Estimates, from a fitted model

compound | ML-estimated highest optical phonon frequency [wavenumbers]
Zr0.7Fe0.3: 229
Tl2PdCl6: 357
Se5S4Cl22: 555
PICl6: 565
HoCr0.05As0.95O4: 906
Ag0.1Al2.9O4: 867
K3Fe2Te4: 245
NdY3(BO3)4: 1289
Bi3Cl0.94F0.06O4 [C2/c]: 614
Ho3In4Br12: 192
Na3SrHfNiH11: 1520
Re3Sb: 206
Na3Re2Cl9: 361
PtInS: 354
K2Ag3Sb2C3O9: 1337
Rb2TlI3: 94.4